crystal, symmetry, case, method, γ_surf [J/m2]
rhombohedral Ag8ScFe7O16(01-12) surface, R-3m, -, ML-r2SCAN, 0.77
rhombohedral Tb12O17(CO3), R3, (10-11) facet, ML-r2SCAN, 1.16
Sr3GdSbTe3, P4/mmm, (210) surface, ML-r2SCAN+rVV10, 0.63
tetragonal ZnBe3(112) surface, P-4m2, -, ML-r2SCAN, 1.72
Ce3CsO, Pm-3m, (210) surface, ML-r2SCAN+rVV10, 0.73
orthorhombic IrWTi(100) surface, Fmmm, -, ML-r2SCAN, 2.68
tetragonal YPd4Sb2(100) surface, P42/mnm, -, ML-r2SCAN, 1.12
tetragonal La2PtC(110) surface, P4/nmm, -, ML-r2SCAN+rVV10, 0.86
orthorhombic Nd3FeO6(011) surface, Cmc21, -, ML-r2SCAN, 1.08
hexagonal Y5Sb3(10-10) surface, P63/mcm, -, ML-r2SCAN+rVV10, 1.12
BaCa8La6Ga6Ni3, Pmm2, (010) surface, ML-r2SCAN, 0.66
monoclinic Sb3O3(LaO3), P21, (011) facet, ML-r2SCAN+rVV10, 0.45